Rough figures, taken from calculations and perturbed at random

formula; space group; case; method; remark; result
4H-CSi; -; boron-on-silicon substitution adjacent to a phosphorus-on-carbon substitution; approximate HSE06; B_Si–P_C(0) can rearrange into a lower defect; binding energy (positive if they attract) (Fermi level at mid-gap) 1.33 eV
beta-Ga2O3; C2/m; fluorine-on-oxygen substitution adjacent to a nitrogen-on-oxygen substitution; approximate HSE06; -; binding energy (positive if they attract) (F_O(+1) + N_O(+1) → F_O–N_O(+2)) -0.11 eV
o-HfO2; Pca21; nitrogen-on-oxygen substitution adjacent to a scandium-on-hafnium substitution; approximate HSE06; -; binding energy (positive if they attract) (N_O(+3) + Sc_Hf(-1) → N_O–Sc_Hf(+2)) 1.42 eV
HfO4Si; I41/amd; nitrogen-on-oxygen substitution adjacent to an yttrium-on-hafnium substitution; approximate HSE06; -; transition level below conduction band (-1/-2) 4.17 eV
alpha-Al2O3; R-3c; germanium-on-aluminum substitution adjacent to a magnesium-on-aluminum substitution; approximate HSE06; -; binding energy (positive if they attract) (Ge_Al(+1) + Mg_Al(-1) → Ge_Al–Mg_Al(0)) 0.58 eV
Si; -; substitutional tellurium dopant adjacent to a carbon interstitial; approximate HSE06; the host may rearrange around Te_Si–C_i(0); binding energy (positive if they attract) (Te_Si(0) + C_i(0) → Te_Si–C_i(0)) 2 eV
GaN; -; arsenic-on-nitrogen substitution adjacent to a hydrogen interstitial; approximate HSE06; -; transition level above valence band (+1/-1) 2.42 eV
sinoite (N2OSi2); -; boron-on-silicon substitution adjacent to a nitrogen vacancy; approximate HSE06; "B_Si–v_N(+2) can rearrange into a lower defect; B_Si–v_N can rearrange into a lower defect; v_N can rearrange into a lower defect"; binding energy (positive if they attract) (B_Si(+1) + v_N(+1) → B_Si–v_N(+2)) 3.76 eV
AlN; -; lithium diffusing interstitially, q = +1; approximate r2SCAN; -; migration barrier (along [0 0 1]) 1.38 eV
monoclinic O2Zr; P21/c; silver diffusing interstitially, q = +1; approximate r2SCAN; -; migration barrier (in all three dimensions) 2.22 eV
α-quartz GeO2; P3121; lanthanum diffusing interstitially, q = +3; approximate HSE06; -; migration barrier (along [0 0 1]) 0.37 eV
OZn; -; tin-on-zinc substitution adjacent to a zinc vacancy; approximate HSE06; -; binding energy (positive if they attract) (Sn_Zn(+2) + v_Zn(0) → Sn_Zn–v_Zn(+2)) 1.02 eV
MgO; -; aluminum-on-magnesium substitution adjacent to an aluminum-on-magnesium substitution; approximate HSE06; at or just beyond a band edge in HSE06; transition level above valence band (+2/0) 6.67 eV
C; Fd-3m; F migration by the interstitial mechanism, diamond-cubic, charge +1; approximate r2SCAN; "The program warned of excitonic_instability at the lowest form or on the highest hop, so an electronic state may not be the lowest; At the highest saddle the closed shell isn't the lowest electronic state; If the spin changes on the way, to 2 unpaired electrons, the barrier in HSE06 could be as low as 4.49 eV"; migration barrier (in all three dimensions) 4.52 eV
LaAlO3; R-3c; Zn migration by the interstitial mechanism, rhombohedral, charge +2; approximate r2SCAN; -; migration barrier (in all three dimensions) 1.2 eV
wurtzite BeO; P63mc; indium diffusing interstitially, q = +3; approximate HSE06; In r2SCAN a form with the displaced host atom further from the guest, or the host further rearranged, lies up to 0.2 eV below the lowest compact form; migration barrier (within the (0 0 1) plane) 2.23 eV
HfO4Zr; Pc; fluorine-on-oxygen substitution adjacent to an yttrium-on-zirconium substitution, an ordered alloy; approximate HSE06; -; binding energy (positive if they attract) (F_O(-1) + Y_Zr(-1) → F_O–Y_Zr(-2)) 0.18 eV
InGaZnO4; P2/m; Hf on In's site next to W on In's site, an ordered alloy; approximate HSE06; -; binding energy (positive if they attract) (Hf_In(+1) + W_In(+2) → Hf_In–W_In(+3)) -0.07 eV
InP; -; sulfur-on-phosphorus substitution adjacent to a tin-on-indium substitution; approximate HSE06; -; transition level above valence band (+2/0) 0.71 eV